Surrogate-model predictions (not simulated directly).

compound; symmetry; theory; interband ε2 (1 eV)
Sc6GeO3Se2; C2/m; ML-DFT (r2SCAN); 14.0
Sc2RhZn6; P-3m1; ML-DFT (r2SCAN); 43.5
La4Ag8Cr; R-3m; ML-DFT (r2SCAN); 43.5
Th21TaSi7Ni3; I4/mmm; ML-DFT (r2SCAN); 57
ScTi3Rh4; I4/mmm; ML-DFT (r2SCAN); 25.7
Ga3SiPd4; P-3; ML-DFT (r2SCAN); 25.1
PaAlOs2Rh7; P-3m1; ML-DFT (r2SCAN); 63
Ti4V4GaWN3; P4mm; ML-DFT (r2SCAN); 39.8
ordered LaMg0.5Zn1.5Au2; P-4m2; ML-DFT (r2SCAN); 35.0
AgNi14N; P4/mmm; ML-DFT (r2SCAN); 47.3
Ni5PdIn6; Cmmm; ML-DFT (r2SCAN); 3.68
Ca2Pt2Sn; Immm; ML-DFT (r2SCAN); 18.1